1L-MoS2/PtTe2 was studied in ML-r2SCAN+rVV10, where its work of separation without relaxation equals 0.3 J/m².
1L-PdS2/NbSe2 was studied in ML-r2SCAN+rVV10, where its work of separation without relaxation equals 0.3 J/m².
Within ML-r2SCAN+rVV10, 1L-SnSe/Ni (100) is found to have a work of separation without relaxation of 2.9 J/m².
Within ML-r2SCAN+rVV10, 1L-InSe/Re (10-10) is found to have a work of separation without relaxation of 4.0 J/m².
Within ML-r2SCAN+rVV10, 1L-PtTe2/NbC (100) is found to have a work of separation without relaxation of 0.9 J/m².
1L-SnS2/ZrSiTe was studied in ML-r2SCAN+rVV10, where its work of separation without relaxation equals 0.2 J/m².
monolayer PtTe2 on Mo(100) was studied in ML-r2SCAN+rVV10, where its work of separation without relaxation equals 2.9 J/m².
Within ML-r2SCAN+rVV10, 1L-HfSe2/Ta (110) is found to have a work of separation without relaxation of 1.9 J/m².
Within ML-r2SCAN+rVV10, 1L-MoSi2N4/PdTe2 is found to have a work of separation without relaxation of 0.3 J/m².
Within ML-r2SCAN+rVV10, monolayer GeS on Ti(0001) is found to have a work of separation without relaxation of 5.5 J/m².
monolayer BiOI on Ca2N was studied in ML-r2SCAN+rVV10, where its work of separation without relaxation equals 1.4 J/m².
1L-SnSe/HfSiS was studied in ML-r2SCAN+rVV10, where its work of separation without relaxation equals 0.4 J/m².
1L-SnS/TiC (100) was studied in ML-r2SCAN+rVV10, where its work of separation without relaxation equals 0.7 J/m².
Within ML-r2SCAN+rVV10, monolayer PtSe2 on Ni(110) is found to have a work of separation without relaxation of 1.9 J/m².
1L-MoSi2N4/HfTe2 was studied in ML-r2SCAN+rVV10, where its work of separation without relaxation equals 0.3 J/m².
1L-WSe2/Ni (100) was studied in ML-r2SCAN+rVV10, where its work of separation without relaxation equals 1.2 J/m².
Within ML-r2SCAN+rVV10, 1L-GeS/ZrSiS is found to have a work of separation without relaxation of 0.3 J/m².
Within ML-r2SCAN+rVV10, 1L-GeS/Re (10-10) is found to have a work of separation without relaxation of 3.6 J/m².
Within ML-r2SCAN+rVV10, 1L-SnS/PdTe2 is found to have a work of separation without relaxation of 0.4 J/m².
Within ML-r2SCAN+rVV10, monolayer BiOBr on IrTe2 is found to have a work of separation without relaxation of 0.2 J/m².
Within ML-r2SCAN+rVV10, 1L-PbI2/Co (0001) is found to have a work of separation without relaxation of 0.6 J/m².
1L-ZrSe3/Zn (10-10) was studied in ML-r2SCAN+rVV10, where its work of separation without relaxation equals 0.7 J/m².
1L-PdSe2/Ru (10-11) was studied in ML-r2SCAN+rVV10, where its work of separation without relaxation equals 4.4 J/m².